Surrogate-model predictions

Compound	Theory	Work of separation [J/m²]
Ni3S2(21-31) on top of hexagonal Co(10-10)	ML-predicted r2SCAN+rVV10	2.34